Machine-learning estimates, not calculations

[estimated r2SCAN+rVV10] P6/mmm YGa2(10-11) on R-3m RbYS2(0001) (remark: this method failed a lab check: work of separation): work of interfacial separation = 0.26 J/m²
[estimated r2SCAN+rVV10] CoSn2 (101) [I4/mcm] on LaCuOSe (101) [P4/nmm] (remark: this method failed a lab check: work of separation): work of interfacial separation = 0.69 J/m²
[estimated r2SCAN+rVV10] Fm-3m InTe(100) on Pm-3m NdHg(100): work of interfacial separation = 2.04 J/m²
[estimated r2SCAN+rVV10] KZnF3 (100) [Pm-3m] on NdSe2 (100) [P21/c]: work of interfacial separation = 1.02 J/m²
[estimated r2SCAN+rVV10] TiC (100) [Fm-3m] on Mg (10-11) [P63/mmc]: work of interfacial separation = 2.14 J/m²
[estimated r2SCAN+rVV10] Li (110) [Im-3m] on Zn2PN3 (100) [Cmc21] (remark: this method failed a lab check: work of separation): work of interfacial separation = 1.61 J/m²
[estimated r2SCAN+rVV10] V2C (010) [Pbcn] on Ga (001) [Cmce]: work of interfacial separation = 3.27 J/m²
[estimated r2SCAN+rVV10] Pm-3m HoHg(100) on P63/mmc SrCuAs(10-10) (remark: this method failed a lab check: work of separation): work of interfacial separation = 1.87 J/m²
[estimated r2SCAN+rVV10] BiVO4 (110) [C2/c] on Rb2O (110) [Fm-3m]: work of interfacial separation = 1.33 J/m²
[estimated r2SCAN+rVV10] Pmmn Cu3Al(021) on I-42d AgAlS2(110) (remark: this method failed a lab check: work of separation): work of interfacial separation = 1.43 J/m²
[estimated r2SCAN+rVV10] Pnma LaInO3(110) on C2/c SnNb2O6(100): work of interfacial separation = 1.09 J/m²
[estimated r2SCAN+rVV10] Pnma BaH2(100) on P-3m1 La2O2S(01-11): work of interfacial separation = 0.97 J/m²